{"formula": "1L-WS2 on a Rh(100) electrode", "xc": "ML-r²SCAN+rVV10", "unrelaxed W_sep [J m-2]": 1.66}
{"formula": "1L-WSSe (Se side down) on an Al(110) electrode", "xc": "ML-r²SCAN+rVV10", "unrelaxed W_sep [J m-2]": 0.48}
{"formula": "monolayer α-In2Se3 (tetrahedral In down) on Au(110)", "xc": "ML-r²SCAN+rVV10", "unrelaxed W_sep [J m-2]": 0.63}
{"formula": "monolayer WS2 on TiS2", "xc": "ML-r²SCAN+rVV10", "unrelaxed W_sep [J m-2]": 0.28}
{"formula": "1L-SnSe on an Al(110) electrode", "xc": "ML-r²SCAN+rVV10", "unrelaxed W_sep [J m-2]": 1.04}
{"formula": "1L-SnSe on a Pt(111) electrode", "xc": "ML-r²SCAN+rVV10", "unrelaxed W_sep [J m-2]": 1.91}
{"formula": "1L-Sb2Te3 on a Sc(0001) electrode", "xc": "ML-r²SCAN+rVV10", "unrelaxed W_sep [J m-2]": 4.09}
{"formula": "monolayer BiOCl on Y(0001)", "xc": "ML-r²SCAN+rVV10", "unrelaxed W_sep [J m-2]": 4.95}
{"formula": "1L-GeSe on a Re(0001) electrode", "xc": "ML-r²SCAN+rVV10", "unrelaxed W_sep [J m-2]": 2.69}
{"formula": "1L-ZrNCl on an AuIn2(111) electrode", "xc": "ML-r²SCAN+rVV10", "unrelaxed W_sep [J m-2]": 0.29}
{"formula": "1L-GaSe on a NbN(100) electrode", "xc": "ML-r²SCAN+rVV10", "unrelaxed W_sep [J m-2]": 0.91}
{"formula": "1L-MoSi2N4 on an IrO2(110) electrode", "xc": "ML-r²SCAN+rVV10", "unrelaxed W_sep [J m-2]": 0.51}